Neural-network predictions for real and hypothetical materials (not first-principles results).

[ML-r2SCAN] Al5 Ga6 La1 Nb1 Pt4 [P2/m]: volume-normalized absorption cross section of a small nanosphere in water (700–1350 nm) = 4.91 μm²/μm³
[ML-r2SCAN] intermetallic Sr₃Hf₃Pd₄ [Amm2]: volume-normalized absorption cross section of a small nanosphere in water (700–1350 nm) = 6.39 μm²/μm³
[ML-r²SCAN+rVV10] strontium bismuth nitride (Sr₄Bi₂N) [Fmmm]: volume-normalized absorption cross section of a small nanosphere in water (700–1350 nm) = 10.2 μm²/μm³
[ML-r2SCAN] Ga3 In6 Si1 Sn2 [C2/c]: volume-normalized absorption cross section of a small nanosphere in water (700–1350 nm) = 1.78 μm²/μm³
[ML-r2SCAN] intermetallic LaCu₅In₂ [Immm]: volume-normalized absorption cross section of a small nanosphere in water (700–1350 nm) = 3.50 μm²/μm³
[ML-r2SCAN] scandium niobium silicide (Sc₃NbSi₃) [Pnma]: volume-normalized absorption cross section of a small nanosphere in water (700–1350 nm) = 5.66 μm²/μm³
[ML-r2SCAN] Ga4 Ge1 Pd1 Si1 Y1 Zn1 [I4/mmm]: volume-normalized absorption cross section of a small nanosphere in water (700–1350 nm) = 3.76 μm²/μm³
[ML-r²SCAN+rVV10] As2 Cu1 Sr1 [P3m1]: volume-normalized absorption cross section of a small nanosphere in water (700–1350 nm) = 8.8 μm²/μm³